Calculated results with some random noise added

According to approximate HSE06, a complex of arsenic in place of one silicon atom and an As_Si substitution in α-quartz SiO2 has a complex binding energy, As_Si(+1) + As_Si(+1) → As_Si–As_Si(+2) of -0.99 eV.
At the approximate HSE06 level, substitutional boron on the aluminum sublattice paired with lithium in place of one aluminum atom in w-AlN shows a charge-conserving binding energy for B_Al(0) + Li_Al(-1) → B_Al–Li_Al(-1) of 0.63 eV.
At the approximate HSE06 level, one Sn atom in place of a host Ga atom paired with the Ti-on-Ga substitution at nearest-neighbour distance in β-Ga2O3 shows an energy of the +2/+1 transition above the valence band top of 2.9 eV.
According to approximate HSE06, substitutional O on the As site paired with a single Mg atom replacing Ga at nearest-neighbour distance in zinc-blende GaAs has a pair binding energy at total charge 0 of 1.49 eV.